Ta2Cr2C3 [C2/m], (010) surface plane
functional: an ML model of the study of adsorption in HSE06 (starting from r²SCAN's structures)
adsorption energy E_ads of CO calculated with the HSE06 hybrid functional: -2.01 eV